compound, functional, remark, result
amorphous Sc₀.₉₂Y₀.₀₈O₁.₀₉₁N₀.₂₇₃, ML-r2SCAN+rVV10, a learned potential made the glass, ΔE_form -3.35 eV atom⁻¹
AlGaAs (93.75% Al)/ZnSeTe (6.25% Te) heterojunction on a (110) AlP substrate, ML-HSE06 with spin–orbit coupling, this method failed a lab check, E_v(Al₀.₉₃₇₅Ga₀.₀₆₂₅As) - E_v(ZnSe₀.₉₃₇₅Te₀.₀₆₂₅) 0.39 eV